Estimated by a model fitted to DFT

Within ML-r²SCAN+rVV10, cubic CuAu₃(111) on a monoclinic MoO₂(100) substrate is found to have a work of separation of 1.44 J/m².